compound	symmetry	functional	remark	result
glassy Sb61Te21As18	-	ML-r2SCAN+rVV10	a learned potential made the glass	mean nearest-neighbour bond distance 2.826 Å
Y2Nb6Al8O23 (yttrium niobium aluminum oxide)	P-3m1	ML-DFT-HSE06	-	estimated SOC-corrected band gap 1.94 eV
SrIn5Ni3Ir15Rh13	I-4m2	ML-DFT-r2SCAN	-	net magnetic moment μ 0.001 μB/atom
Al3Sn3CO4	P6/mmm	ML-r2SCAN+rVV10	-	plasmonic figure of merit −ε′/ε″ at 633 nm 1.64
intermetallic Hf3Cu2Al7	R-3m	ML-DFT-r2SCAN	-	cohesive energy including spin-orbit coupling 4.67 eV/atom
CdPaSbO6	P-31c	ML-r2SCAN + spin-orbit coupling	-	conduction band spin splitting parameter αc 0.0000 eV Å
glassy Ge30S28Se22Si20	-	ML-r2SCAN+rVV10	a learned potential made the glass	mean coordination number 2.9
P-6m2 LiPd(0001) on P4/nmm LiOH(001)	-	ML-r2SCAN+rVV10 with HSE06 band edges	this method failed a lab check	Schottky barrier Φp 4.31 eV
intermetallic ZnFe4Ir5Pt10	C222	ML-DFT-r2SCAN	-	estimated SOC-corrected band gap 0.00 eV
intermetallic Sr2RhZn3	Fmmm	ML-DFT-r2SCAN	-	optical absorption per unit volume of a small spherical particle in water between 400 and 700 nm 25.0 μm²/μm³
YGaTeO6	P-31c	ML-r2SCAN+rVV10	-	Young's modulus 206 GPa
P42/mnm CoGa3(100) on Fm-3m RbH(100)	-	ML-r2SCAN+rVV10	-	minimum distance across the interface d_min 1.67 Å